Properties predicted by machine learning for possibly hypothetical materials (not simulated directly)

ML-r2SCAN+rVV10 with HSE06 band edges predicts that an AgGaTe2(103) (I-42d)/NaN3(01-12) (R-3m) junction has a VBM of AgGaTe2 relative to NaN3 of 1.78 eV.